Crystal & Theory & Remark & Threshold voltage shift ΔV$_{th}$ [V] \\
\hline
a-SiO$_{2}$/a-HfO$_{2}$ interface with Na–Sr oxide interlayer (cation ratio 75:25) & ML-r²SCAN & a learned potential made the glass; this method failed a lab check; the HfO2 is largely crystalline & -1.53 \\
amorphous SiO$_{2}$/HfO$_{2}$ stack with a layer of gallium oxide & ML-r²SCAN & a learned potential made the glass; this method failed a lab check; the HfO2 is largely crystalline & 0.13 \\